{"formula": "La0.5Bi0.5ScO3/CaTiO3 on PrScO3(001)", "xc": "an ML model of a dielectric-dependent hybrid + spin-orbit coupling", "remark": "this method failed a lab check", "electron barrier from the first layer into the second [eV]": -0.84}
{"formula": "Ca₀.₅Pb₀.₅Hf₀.₅Ti₀.₅O₃/Ba₀.₅Sr₀.₅Hf₀.₇₅Ti₀.₂₅O₃ interface on a (001) LaScO₃ substrate", "xc": "an ML model of a dielectric-dependent hybrid + spin-orbit coupling", "remark": "this method failed a lab check", "electron barrier from the first layer into the second [eV]": 0.08}
{"formula": "KTaO₃/Ba₀.₅Pb₀.₅TiO₃ interface on a (001) Ca₀.₅Pb₀.₅SnO₃ substrate", "xc": "an ML model of a dielectric-dependent hybrid + spin-orbit coupling", "remark": "this method failed a lab check", "electron barrier from the first layer into the second [eV]": -0.28}
{"formula": "β-AlGaO₃/β-(Al₀.₃₇₅Ga₀.₆₂₅)₂O₃ interface on a (2̄01) β-Al₁.₂₅In₀.₅Ga₀.₂₅O₃ substrate", "xc": "an ML model of a dielectric-dependent hybrid + spin-orbit coupling", "remark": "this method failed a lab check", "electron barrier from the first layer into the second [eV]": -0.24}
{"formula": "β-Al₀.₂₅In₀.₅Ga₁.₂₅O₃/β-(In₀.₁₂₅Ga₀.₈₇₅)₂O₃ interface on a (010) β-In₀.₅Ga₁.₅O₃ substrate", "xc": "an ML model of a dielectric-dependent hybrid + spin-orbit coupling", "remark": "this method failed a lab check", "electron barrier from the first layer into the second [eV]": -0.01}
{"formula": "β-AlInO3/β-Al1.5In0.5O3 on β-Al0.75In0.5Ga0.75O3(001)", "xc": "an ML model of a dielectric-dependent hybrid + spin-orbit coupling", "remark": "this method failed a lab check", "electron barrier from the first layer into the second [eV]": 0.61}
{"formula": "Ba₀.₅Sr₀.₅Hf₀.₂₅Sn₀.₇₅O₃/K₀.₅Ag₀.₅NbO₃ interface on a (001) KTaO₃ substrate", "xc": "an ML model of a dielectric-dependent hybrid + spin-orbit coupling", "remark": "this method failed a lab check", "electron barrier from the first layer into the second [eV]": -1.72}
{"formula": "BaTiO₃/Ba₀.₅Pb₀.₅ZrO₃ interface on a (001) Ba₀.₅Pb₀.₅SnO₃ substrate", "xc": "an ML model of a dielectric-dependent hybrid + spin-orbit coupling", "remark": "this method failed a lab check", "electron barrier from the first layer into the second [eV]": 1.46}
{"formula": "β-(Al₀.₂₅Ga₀.₇₅)₂O₃/β-Al₀.₇₅In₀.₅Ga₀.₇₅O₃ interface on a (2̄01) β-Al₁.₅Ga₀.₅O₃ substrate", "xc": "an ML model of a dielectric-dependent hybrid + spin-orbit coupling", "remark": "this method failed a lab check", "electron barrier from the first layer into the second [eV]": -0.33}
{"formula": "β-AlIn₀.₂₅Ga₀.₇₅O₃/β-(In₀.₁₂₅Ga₀.₈₇₅)₂O₃ interface on a (001) β-Al₀.₂₅Ga₁.₇₅O₃ substrate", "xc": "an ML model of a dielectric-dependent hybrid + spin-orbit coupling", "remark": "this method failed a lab check", "electron barrier from the first layer into the second [eV]": -0.71}
{"formula": "Ba₀.₅Pb₀.₅TiO₃/KNbO₃ interface on a (001) BaTiO₃ substrate", "xc": "an ML model of a dielectric-dependent hybrid + spin-orbit coupling", "remark": "this method failed a lab check", "electron barrier from the first layer into the second [eV]": -0.42}
{"formula": "Ba₀.₅Ca₀.₅Sn₀.₅Ti₀.₅O₃/Ba₀.₅Sr₀.₅Hf₀.₂₅Ti₀.₇₅O₃ interface on a (001) AgTaO₃ substrate", "xc": "an ML model of a dielectric-dependent hybrid + spin-orbit coupling", "remark": "this method failed a lab check", "electron barrier from the first layer into the second [eV]": -1.14}
{"formula": "β-Al₀.₅In₀.₂₅Ga₁.₂₅O₃/β-AlIn₀.₅Ga₀.₅O₃ interface on a (001) β-Ga₂O₃ substrate", "xc": "an ML model of a dielectric-dependent hybrid + spin-orbit coupling", "remark": "this method failed a lab check", "electron barrier from the first layer into the second [eV]": -0.06}
{"formula": "β-(Al₀.₃₇₅Ga₀.₆₂₅)₂O₃/β-Al₁.₅In₀.₂₅Ga₀.₂₅O₃ interface on a (010) β-Al₀.₇₅In₀.₂₅GaO₃ substrate", "xc": "an ML model of a dielectric-dependent hybrid + spin-orbit coupling", "remark": "this method failed a lab check", "electron barrier from the first layer into the second [eV]": 0.19}
{"formula": "KTaO3/SrHf0.25Ge0.75O3 on LaGaO3(001)", "xc": "an ML model of a dielectric-dependent hybrid + spin-orbit coupling", "remark": "this method failed a lab check", "electron barrier from the first layer into the second [eV]": 1.09}
{"formula": "Y0.5Bi0.5InO3/SrSnO3 on CaTiO3(001)", "xc": "an ML model of a dielectric-dependent hybrid + spin-orbit coupling", "remark": "this method failed a lab check", "electron barrier from the first layer into the second [eV]": -1.09}
{"formula": "BaZr₀.₅Ti₀.₅O₃/Ba₀.₅Sr₀.₅TiO₃ interface on a (001) SrTiO₃ substrate", "xc": "an ML model of a dielectric-dependent hybrid + spin-orbit coupling", "remark": "this method failed a lab check", "electron barrier from the first layer into the second [eV]": -0.50}
{"formula": "β-AlGaO3/β-Al0.25In0.5Ga1.25O3 on β-Al0.5Ga1.5O3(−201)", "xc": "an ML model of a dielectric-dependent hybrid + spin-orbit coupling", "remark": "this method failed a lab check", "electron barrier from the first layer into the second [eV]": -0.99}
{"formula": "Sr₀.₅Pb₀.₅Sn₀.₇₅Ti₀.₂₅O₃/Sr₀.₅Pb₀.₅Hf₀.₅Ti₀.₅O₃ interface on a (001) Sr₀.₅Ca₀.₅ZrO₃ substrate", "xc": "an ML model of a dielectric-dependent hybrid + spin-orbit coupling", "remark": "this method failed a lab check", "electron barrier from the first layer into the second [eV]": -0.26}
{"formula": "Sr₀.₅Pb₀.₅Zr₀.₅Hf₀.₅O₃/CaZr₀.₇₅Sn₀.₂₅O₃ interface on a (001) LaInO₃ substrate", "xc": "an ML model of a dielectric-dependent hybrid + spin-orbit coupling", "remark": "this method failed a lab check", "electron barrier from the first layer into the second [eV]": 0.59}
{"formula": "NaNbO₃/YSc₀.₂₅In₀.₇₅O₃ interface on a (001) Sr₀.₅Pb₀.₅Hf₀.₅Ti₀.₅O₃ substrate", "xc": "an ML model of a dielectric-dependent hybrid + spin-orbit coupling", "remark": "this method failed a lab check", "electron barrier from the first layer into the second [eV]": 2.23}
{"formula": "KTaO₃/Ca₀.₅Pb₀.₅SnO₃ interface on a (001) PbHfO₃ substrate", "xc": "an ML model of a dielectric-dependent hybrid + spin-orbit coupling", "remark": "this method failed a lab check", "electron barrier from the first layer into the second [eV]": 0.06}
{"formula": "β-Al0.5In0.25Ga1.25O3/β-Al1.5In0.25Ga0.25O3 on β-Al0.25In0.25Ga1.5O3(010)", "xc": "an ML model of a dielectric-dependent hybrid + spin-orbit coupling", "remark": "this method failed a lab check", "electron barrier from the first layer into the second [eV]": 0.72}
{"formula": "CaSnO₃/Ba₀.₅Pb₀.₅SnO₃ interface on a (001) Ba₀.₅Sr₀.₅TiO₃ substrate", "xc": "an ML model of a dielectric-dependent hybrid + spin-orbit coupling", "remark": "this method failed a lab check", "electron barrier from the first layer into the second [eV]": -0.92}